# ML estimates for known or invented materials (not calculations)

ML-DFT-r2SCAN run on triclinic Mo₂AlCuP₄ [P1̄] finished: shear modulus G = 97 GPa
ML-DFT-r2SCAN run on orthorhombic Cu₂Mg₂Ba₃P₄ [Fddd] finished: shear modulus G = 35 GPa
ML-DFT-r2SCAN run on tetragonal Hf₄F₃N [I4/mmm] finished: shear modulus G = 70 GPa
ML-r2SCAN+rVV10 run on orthorhombic Tb₂RaS₄ [Pnma] finished: shear modulus G = 34 GPa
ML-DFT-r2SCAN run on rhombohedral Zr₂Ti₅CsC₈ [R3̄m] finished: shear modulus G = 88 GPa
ML-DFT-r2SCAN run on YSc2Al2C [P42/mmc] finished: shear modulus G = 69 GPa
ML-DFT-r2SCAN run on rhombohedral MnCa₃O₄ [R3̄m] finished: shear modulus G = 74 GPa
ML-DFT-r2SCAN run on orthorhombic ZnAg₂SiTe₄ [Pmn2₁] finished: shear modulus G = 17 GPa